Estimated by a model fitted to DFT

TiB2(10-11)/Ta2Ni(110) by ML-r2SCAN+rVV10 => separation work 5.1 J m⁻²